compound  symmetry  case  theory  κ_lat without phonon-isotope scattering [W/m-K]
monoclinic GaRuO4  P2_1/c  for T = 300 K  ML-r2SCAN meta-GGA  16.9